crystal & functional & remark & conduction band offset (barrier for electrons) [eV] \\
\hline
film of Y₀.₉Ga₀.₁O₁.₅ on Si₃Ge & ML-r²SCAN with hybrid band edges & a learned potential made the glass; this method failed a lab check & 1.76 \\
amorphous Ta0.8La0.2O2.3 on monolayer WS2 & ML-r²SCAN with hybrid band edges & a learned potential made the glass; this method failed a lab check & 1.13 \\
film of P₀.₈In₀.₂O₂.₃ on gallium arsenide & ML-r²SCAN with hybrid band edges & a learned potential made the glass; this method failed a lab check & 2.90 \\
film of Al₀.₅B₀.₅O₀.₉₁N₀.₃₉ on 4H-SiC & ML-r²SCAN with hybrid band edges & a learned potential made the glass; this method failed a lab check & 1.77 \\
amorphous Sc0.7Zr0.3O1.65 on SiGe & ML-r²SCAN with hybrid band edges & a learned potential made the glass; this method failed a lab check & 1.88 \\
film of Si₀.₇Ta₀.₃O₂.₁₅ on 4H-SiC & ML-r²SCAN with hybrid band edges & a learned potential made the glass; this method failed a lab check & 1.53 \\
film of Al₀.₇Pr₀.₃O₁.₅ on germanium & ML-r²SCAN with hybrid band edges & a learned potential made the glass; this method failed a lab check; 4f levels left out & 2.88 \\
amorphous Ti0.8N0.2O2.1 on GaN & ML-r²SCAN with hybrid band edges & a learned potential made the glass; this method failed a lab check & 0.70 \\
film of Hf₀.₇Nb₀.₃O₁.₅₆N₀.₃₉ on 4H-SiC & ML-r²SCAN with hybrid band edges & a learned potential made the glass; this method failed a lab check & -0.32 \\
film of Nd₀.₆Al₀.₄O₁.₅ on single-layer tungsten disulfide & ML-r²SCAN with hybrid band edges & a learned potential made the glass; this method failed a lab check; 4f levels left out & 3.06 \\
amorphous Al0.6Y0.4O1.5 on monolayer WS2 & ML-r²SCAN with hybrid band edges & a learned potential made the glass; this method failed a lab check & 2.54 \\
film of Ge₂Ta₂O₉ on single-layer tungsten diselenide & ML-r²SCAN with hybrid band edges & a learned potential made the glass; this method failed a lab check & 0.40 \\